These calculated values have been blurred a little, so none is exact

We ran approximate HSE06 on yttrium replacing hafnium neighboring interstitial copper (Y_Hf–Cuᵢ) in monoclinic HfO₂ in P2₁/c (remark: the host may rearrange around Y_Hf(+1)) and found that its association energy (Fermi level at the host's own trapped hole's level, > 0 is attractive) is 0.3 eV.